Machine-learning estimates, not calculations

* Fm-3m NiSi2(110) on Fm-3m K2S(110): ML-r2SCAN+rVV10 (remark: this method failed a lab check: work of separation) work of separation 0.75 J/m²
* Pm-3m NbRh3(100) on I41/amd WB(001): ML-r2SCAN+rVV10 work of separation 5.29 J/m²
* Im-3m W(110) on P21/c XeF3(11-1): ML-r2SCAN+rVV10 (remark: this method failed a lab check: work of separation) work of separation 5.06 J/m²
* Ti3Al (0001) (P6_3/mmc)/ScAlO3 (110) (Pnma) stack: ML-r2SCAN+rVV10 (remark: this method failed a lab check: work of separation) work of separation 2.15 J/m²
* LiPb (10-11) (R-3m)/PdGe (101) (Pnma) stack: ML-r2SCAN+rVV10 work of separation 1.72 J/m²
* Th (111) (Fm-3m)/Bi4Se3 (0001) (R-3m) stack: ML-r2SCAN+rVV10 work of separation 2.11 J/m²
* Cc Cu2GeS3(010) on R-3m SnSb2Te4(0001): ML-r2SCAN+rVV10 work of separation 0.31 J/m²
* Ga (010) on top of rutile-type RuO2 (110): ML-r2SCAN+rVV10 (remark: this method has passed no lab check, and failed one on pairs that react) work of separation 2.23 J/m²
* ThGe (100) (Fm-3m)/KAuO2 (010) (Pmmm) stack: ML-r2SCAN+rVV10 (remark: this method failed a lab check: work of separation) work of separation 0.28 J/m²
* NaYS2 (0001) (R-3m)/CuInSe2 (101) (I-42d) stack: ML-r2SCAN+rVV10 work of separation 0.36 J/m²
* P63/mmc Ta2GaC(0001) on P-3m1 TiTe2(0001): ML-r2SCAN+rVV10 work of separation 1.83 J/m²
* Pnnm FeP2(001) on P21 HfZrO4(102) [ferroelectric hafnia (210)]: ML-r2SCAN+rVV10 work of separation 1.6 J/m²
* Ca (110) (Fm-3m)/CaSnO3 (10-14) (R-3) stack: ML-r2SCAN+rVV10 (remark: this method failed a lab check: work of separation) work of separation 2.3 J/m²
* Fm-3m Cu(100) on Pm-3m Sr3SnO(110): ML-r2SCAN+rVV10 work of separation 1.17 J/m²
* RbTbSe2 (0001) (R-3m)/AuI (001) (P4_2/ncm) stack: ML-r2SCAN+rVV10 work of separation 0.25 J/m²
* LiPd (10-11) (P-6m2)/MgSiN2 (010) (Pna2_1) stack: ML-r2SCAN+rVV10 (remark: this method failed a lab check: work of separation) work of separation 1.66 J/m²